Surrogate-model predictions

Formula	Theory	Remark	Work per unit area to separate the interface into two free surfaces [J/m²]
Ni₂Si(100) (Pnma)/Na(110) (Im3̄m)	ML-estimated r2SCAN+rVV10	-	1.73
Fm-3m ThN(111) on Immm Nb3B4(001)	ML-estimated r2SCAN+rVV10	-	3.38
I4/m Ta4N5(100) on P63/mmc Os(10-10)	ML-estimated r2SCAN+rVV10	-	3.71
AgCl(100) (Fm3̄m)/Ba₂ZrO₄(001) (I4/mmm)	ML-estimated r2SCAN+rVV10	-	0.65
I41/a SrWO4(001) on I41/a CaMoO4(001)	ML-estimated r2SCAN+rVV10	-	1.4
PtSi(100) (Pnma)/Ir₄Si₅(001) (P2₁/m)	ML-estimated r2SCAN+rVV10	-	3.9
Cu(110) (Fm3̄m)/CaAg(001) (Cmcm)	ML-estimated r2SCAN+rVV10	-	2.26
Pm-3m YbHg(100) on P63mc CdSe(11-20)	ML-estimated r2SCAN+rVV10	this method failed a lab check: work of separation	1.85
Zr₃Te(110) (I4̄)/YGe(001) (Cmcm)	ML-estimated r2SCAN+rVV10	-	3.08
Cu₁₅Si₄(110) (I4̄3d)/Hf₂Ge(211) (I4/mcm)	ML-estimated r2SCAN+rVV10	-	3.45
P6/mmm TaB2(10-12) on F-43m InSb(110)	ML-estimated r2SCAN+rVV10	this method failed a lab check: work of separation	2.01
TiGa₃(101) (I4/mmm)/TaTe₂(201̄) (C2/m)	ML-estimated r2SCAN+rVV10	-	1.02